Machine-learning estimates, not calculations

## Li(100)/Ru2Si(100) junction
surrogate r2SCAN+rVV10 results
interface separation energy: 2.84 J m⁻²

## P63/mmc TaS2(0001) on Fdd2 Ba3P4(010)
surrogate r2SCAN+rVV10 results
remark: this method failed a lab check: work of separation
interface separation energy: 1.12 J m⁻²

## MoP(10-11)/CaO2(001) junction
surrogate r2SCAN+rVV10 results
remark: this method failed a lab check: work of separation
interface separation energy: 4.35 J m⁻²

## NbC(100)/InSb(110) junction
surrogate r2SCAN+rVV10 results
remark: this method failed a lab check: work of separation
interface separation energy: 0.75 J m⁻²

## Pnnm NiSb2(010) on I-42d CuAlS2(101)
surrogate r2SCAN+rVV10 results
remark: this method failed a lab check: work of separation
interface separation energy: 0.67 J m⁻²

## Nb4O5(101)/TaAs2(20-1) junction
surrogate r2SCAN+rVV10 results
interface separation energy: 1.74 J m⁻²

## I4/mmm WSi2(101) on I41/amd Mo2N(001)
surrogate r2SCAN+rVV10 results
interface separation energy: 3.23 J m⁻²

## Ibam SiSe2(010) on P-3m1 Hf2N2S(0001)
surrogate r2SCAN+rVV10 results
interface separation energy: 0.25 J m⁻²

## La(001)–baddeleyite-type HfO2(111) interface
surrogate r2SCAN+rVV10 results
remark: this method failed a lab check: a work of adhesion's change between two substrates
work of interfacial separation per unit area: 1.4 J m⁻²

## IrGe4(10-10)/CuPN2(110) junction
surrogate r2SCAN+rVV10 results
remark: this method failed a lab check: work of separation
interface separation energy: 1.87 J m⁻²

## PtCoO2(11-20)/Ba2HfS4(110) junction
surrogate r2SCAN+rVV10 results
remark: this method failed a lab check: work of separation
interface separation energy: 1.45 J m⁻²

## P63/mmc Ti3AlC2(0001) on I4/mcm Zr2Si(101)
surrogate r2SCAN+rVV10 results
interface separation energy: 3.4 J m⁻²

## Ni3S2(10-11)/Ca4Al6O13(100) junction
surrogate r2SCAN+rVV10 results
remark: this method failed a lab check: work of separation
interface separation energy: 0.57 J m⁻²

## RuO2(110)/NiSb(10-10) junction
surrogate r2SCAN+rVV10 results
interface separation energy: 1.22 J m⁻²

## P213 CoSi(110) on Fd-3m ZrW2(110)
surrogate r2SCAN+rVV10 results
interface separation energy: 4.87 J m⁻²

## Pm-3n V3Si(100) on Pnnm PtO2(010)
surrogate r2SCAN+rVV10 results
remark: this method failed a lab check: work of separation
interface separation energy: 5.94 J m⁻²

## Cr(100)/Ti2GaC(0001) junction
surrogate r2SCAN+rVV10 results
interface separation energy: 3.2 J m⁻²

## Pb(111)/Cs(100) junction
surrogate r2SCAN+rVV10 results
interface separation energy: 0.66 J m⁻²

## Fm-3m HoAs(100) on P4/nmm BiOF(001)
surrogate r2SCAN+rVV10 results
remark: this method failed a lab check: work of separation
interface separation energy: 0.88 J m⁻²

## AuSn4(110)/Mo(100) junction
surrogate r2SCAN+rVV10 results
interface separation energy: 3.53 J m⁻²

## TiN(100)/PtCoO2(0001) junction
surrogate r2SCAN+rVV10 results
interface separation energy: 3.91 J m⁻²

## P6/mmm YSi2(10-10) on P42/mnm MnO2(100)
surrogate r2SCAN+rVV10 results
remark: this method failed a lab check: work of separation
interface separation energy: 1.81 J m⁻²

## YB12(111)/ZrW2(111) junction
surrogate r2SCAN+rVV10 results
interface separation energy: 8 J m⁻²

## I4/m Hf5Te4(110) on P42/mnm MgF2(100)
surrogate r2SCAN+rVV10 results
remark: this method failed a lab check: work of separation
interface separation energy: 0.41 J m⁻²

## Ba(110)–MoSi2(110) interface
surrogate r2SCAN+rVV10 results
remark: this method has passed no lab check, and failed one on pairs that react
work of interfacial separation per unit area: 1.85 J m⁻²

## Fm-3m Co2FeAl(110) on Pmn21 WTe2(001)
surrogate r2SCAN+rVV10 results
interface separation energy: 1.12 J m⁻²

## LaMg3(110)/Sc3InN(100) junction
surrogate r2SCAN+rVV10 results
interface separation energy: 1.84 J m⁻²

## Nb2Se3(10-1)/Cs2PbCl6(100) junction
surrogate r2SCAN+rVV10 results
remark: this method failed a lab check: work of separation
interface separation energy: 0.21 J m⁻²

## NbC(100)/PtIn2(110) junction
surrogate r2SCAN+rVV10 results
interface separation energy: 1.43 J m⁻²

## Cmcm ZrSi(010) on Fm-3m Pt(110)
surrogate r2SCAN+rVV10 results
interface separation energy: 4.53 J m⁻²

## Ni(001)–ZrSi(210) interface
surrogate r2SCAN+rVV10 results
remark: this method has passed no lab check, and failed one on pairs that react
work of interfacial separation per unit area: 3.98 J m⁻²

## Zr3AlN(021)/As(0001) junction
surrogate r2SCAN+rVV10 results
interface separation energy: 2.28 J m⁻²